Surrogate-model predictions

Formula  Space group  System  Functional  Remark  Transition level above valence band (+2/+1) [eV]
HfO<sub>2</sub>  Pca2<sub>1</sub>  complex of a scandium-on-hafnium substitution and vanadium at an interstitial site  estimated HSE  shallow levels aren't counted  2.83